Neural-network predictions for materials that may not exist

When amorphous 88Sc2O3–12Al2O3 (mol%) is calculated with ML-r2SCAN+rVV10 (remark: a learned potential made the glass), the formation energy per atom (E_form) is -3.71 eV atom⁻¹.
When amorphous Si0.93Ca0.07O0.735N0.797 is calculated with ML-r2SCAN+rVV10 (remark: a learned potential made the glass), the formation energy per atom (E_form) is -1.91 eV atom⁻¹.
When amorphous La78Fe12Y10 is calculated with ML-r2SCAN meta-GGA (remark: a learned potential made the glass), the formation energy per atom (E_form) is 0.09 eV atom⁻¹.
We ran ML-r2SCAN+rVV10 on amorphous Si35Ta15H31N19 (2.388 g/cc) (remark: a learned potential made the glass) and found that its formation energy per atom (E_form) is -0.36 eV atom⁻¹.
When amorphous 33.1SrO–28.7HfO2–27.6ZnO–10.5La2O3 (mol%) is calculated with ML-r2SCAN+rVV10 (remark: a learned potential made the glass), the formation energy per atom (E_form) is -3.12 eV atom⁻¹.
When amorphous P42N47H11 (2.924 g/cc) is calculated with ML-r2SCAN+rVV10 (remark: a learned potential made the glass), the formation energy per atom (E_form) is -0.62 eV atom⁻¹.
When amorphous In20As21Se59 is calculated with ML-r2SCAN+rVV10 (remark: a learned potential made the glass), the formation energy per atom (E_form) is -0.30 eV atom⁻¹.
When amorphous Zr0.36Si0.33Hf0.31O1.825N0.117 is calculated with ML-r2SCAN+rVV10 (remark: a learned potential made the glass), the formation energy per atom (E_form) is -3.29 eV atom⁻¹.
We ran ML-r2SCAN+rVV10 on amorphous 56.2Ta2O5–20.3ZnO–14.1HfO2–9.4MgO (mol%) (remark: a learned potential made the glass) and found that its formation energy per atom (E_form) is -2.98 eV atom⁻¹.
We ran ML-r2SCAN meta-GGA on amorphous Au91Ti9 (remark: a learned potential made the glass) and found that its formation energy per atom (E_form) is -0.15 eV atom⁻¹.
When amorphous Al57La27Hf16 oxide is calculated with ML-r2SCAN+rVV10 (remark: a learned potential made the glass), the formation energy per atom (E_form) is -3.49 eV atom⁻¹.
We ran ML-r2SCAN+rVV10 on amorphous Si0.94B0.06O1.507N0.309 (remark: a learned potential made the glass) and found that its formation energy per atom (E_form) is -2.55 eV atom⁻¹.
We ran ML-r2SCAN+rVV10 on amorphous Si44La29Zr15Sr12 oxide (remark: a learned potential made the glass) and found that its formation energy per atom (E_form) is -3.40 eV atom⁻¹.
When amorphous 37.9P2O5–44.1MgO–17.9ZrO2 (mol%) is calculated with ML-r2SCAN+rVV10 (remark: a learned potential made the glass), the formation energy per atom (E_form) is -2.82 eV atom⁻¹.
When amorphous Co69Ta16Hf8P7 is calculated with ML-r2SCAN meta-GGA (remark: a learned potential made the glass), the formation energy per atom (E_form) is -0.09 eV atom⁻¹.
When amorphous Sb47As16Sn9Te28 is calculated with ML-r2SCAN+rVV10 (remark: a learned potential made the glass), the formation energy per atom (E_form) is 0.05 eV atom⁻¹.